{"formula": "Ca4Zn6As5O20", "sg": "I4mm, #107", "xc": "ML-r2SCAN meta-GGA", "heat of formation [eV atom⁻¹]": -1.91}
{"formula": "amorphous In2O3-HfO2-Nb2O5 (38.9 mol% In2O3 and 19.8 mol% Nb2O5, balance HfO2)", "xc": "ML-r2SCAN+rVV10", "remark": "a learned potential made the glass", "E-modulus [GPa]": 109}
{"formula": "amorphous Al56Si16Mg16Zn12 oxynitride with 50% N", "xc": "ML-r2SCAN with HSE06's shift", "remark": "a learned potential made the glass; this method failed a lab check", "predicted band gap energy by the Tauc method [eV]": 3.89}
{"formula": "zirconium silicate", "sg": "I4_1/amd, #141", "case": "dysprosium at the zirconium position", "xc": "ML-HSE06 hybrid DFT", "remark": "further charges may be stable; 4f levels left out", "acceptor ionization energy (0/-1) [eV]": 0.30}
{"formula": "monolayer GaSe on TiN(100)", "xc": "ML-r2SCAN+rVV10 with HSE06 band edges", "remark": "this method failed a lab check", "Schottky barrier Φ_n [eV]": 0.26}
{"formula": "TaC (100)/Zr2N2S (0001) interface", "xc": "ML-r2SCAN+rVV10", "remark": "this method failed a lab check", "work of interfacial separation [J/m²]": 1.69}
{"formula": "BaMgCdS3", "sg": "Cmcm", "xc": "ML-r2SCAN meta-GGA", "remark": "without LO-TO splitting", "highest Γ-point phonon frequency [cm-1]": 342}
{"formula": "amorphous As48S29Te15Ga8", "xc": "ML-r2SCAN+D3", "remark": "a learned potential made the glass", "predicted E_gap (excl. tail states) [eV]": 1.36}
{"formula": "GeSbAsO6", "sg": "P3, #143", "xc": "ML-r2SCAN+rVV10", "m_e* [m_0]": 0.57}
{"formula": "MgCo2(P2O7)2", "sg": "P1, #1", "xc": "ML-r2SCAN+U", "m_h [m_0]": 8.2}
{"formula": "Ca2YbTaO6", "sg": "P2_1, #4", "xc": "ML-r2SCAN meta-GGA", "m_h [m_0]": 10.1}
{"formula": "YScIrAg", "sg": "F-43m, #216", "xc": "ML-r2SCAN meta-GGA", "plasma frequency ω_p [eV]": 5.09}
{"formula": "Y3Mn3Sb4", "sg": "I-43d", "case": "(110) surface, from the bulk band edges", "xc": "ML-r2SCAN meta-GGA", "VBM depth below vacuum [eV]": 4.29}
{"formula": "Th2PON", "sg": "P3m1, #156", "xc": "ML-r2SCAN meta-GGA", "heat of formation [eV atom⁻¹]": -2.58}
{"formula": "Hg0.375Cd0.625S/Hg0.0625Cd0.375Mg0.5625S on MgSe0.875Te0.125(001)", "xc": "ML-HSE06 with spin–orbit coupling", "remark": "this method failed a lab check", "conduction band step from Hg0.375Cd0.625S to Hg0.0625Cd0.375Mg0.5625S [eV]": 1.01}
{"formula": "AlAs/Al0.25Ga0.75As0.375P0.625 on GaAs(001)", "xc": "ML-HSE06 with spin–orbit coupling", "remark": "this method failed a lab check", "conduction band step from AlAs to Al0.25Ga0.75As0.375P0.625 [eV]": 0.06}